Estimates, from a fitted model

# ML-estimated band gap [eV]; ML-estimated room-temperature thermal conductivity [W/(m K)]; ML-estimated volume per atom [Å³]; ML-estimated bulk modulus [GPa]
Sr₂TbNbO₆ 3.8 2.23 14.2 139
NaGa(IO3)4 4.2 1.09 14.9 32.2
SrEr2Se4 2.3 1.64 27 59
SrIn(IO₃)₅ 4.1 1.08 15.7 33.3
RbAuCl3.88Br0.12 2.3 0.65 29 13.0
BaRh₂(As₂O₇)₂ 2.2 3.14 13.7 63
Na2Al2SnO6 (Cc) 4.6 3.27 12.5 86
rhombohedral As₄Ca₉S₁₅ (R3m, no. 160) 2.6 1.91 24 43.4
Ce₃OsO₇ 1.3 2.48 14.0 140
Si0.21Pb0.79O2 1.9 5.8 12.7 156
Ba₂TiFe₃Cu₃S₁₀ 0.9 1.11 21 54
ZrNa2PbS4 (C2/c) 1.9 1.07 23 43.8
TlSiSe₄ 1.7 0.69 28 20.9
Cs₄.₅Nb₀.₅BiP₄Se₁₂ 1.6 0.439 33 14.4
La₂Al₀.₃₃P₀.₀₅As₀.₉₅Se₅ 1.5 0.76 26 48.9
Eu₂CaGe₂S₆O 2.3 1.21 23 48.6